Surrogate-model predictions

estimated r2SCAN gives Sc hopping via vacancies in BeO in P63mc (wurtzite, on Be's site, paired with a vacancy of Be, charge -1) a migration barrier of 2.36 eV.
ML-predicted HSE06 predicts that the +4 state of interstitial Pd in rutile SnO2 has a migration barrier of 1.5 eV.
surrogate r2SCAN gives the +3 state of Cl in interstitial configuration in GaN (wurtzite) a migration barrier of 1.45 eV.
estimated HSE06 gives Co atom at an interstitial site carrying total charge +1 in BN in F-43m (zinc-blende) a migration barrier of 1.74 eV.
estimated r2SCAN predicts that Ru in interstitial configuration [+1] in SiGe in F-43m (ordered zinc-blende) has an activation energy for migration of 0.9 eV.
ML-estimated r2SCAN gives diffusing Nb interstitials, q = +5 in bixbyite In2O3 a long-range migration barrier of 1.63 eV.
ML-r2SCAN predicts that the +3 state of interstitial Zr in CdTe in F-43m (zinc-blende) has a migration enthalpy of 1.39 eV.
estimated HSE06 gives interstitially diffusing Fe carrying total charge +1 in Sc2O3 in Ia-3 (bixbyite) a diffusion barrier of 1.1 eV.